Neural-network predictions for real and hypothetical materials (not calculations):

compound & space group & theory & remark & result \\
\hline
a-Y–Si–Sc–O–N (23.6 at.% Y, 14.9 at.% Si, 2.9 at.% Sc, 36.9 at.% O and 21.7 at.% N) & - & ML-r²SCAN & a learned potential made the glass & energy of formation per atom -2.7 eV atom⁻¹ \\
Re$_3$AlO$_{12}$ & R3c, No. 161 & ML-r²SCAN & - & hole eff. mass 11 m₀ \\